Surrogate-model predictions

[estimated r²SCAN+rVV10] Sr3V2O8(0001)/YOF(0001): work per unit area to separate the interface into two free surfaces = 0.4 J m⁻²